Machine-learning estimates, not calculations

estimated HSE06 predicts that a silicon-on-carbon antisite adjacent to lithium in an interstitial position in 4H-SiC (remark: shallow levels aren't counted) has a (-/+) CTL above the VBM of 3.02 eV.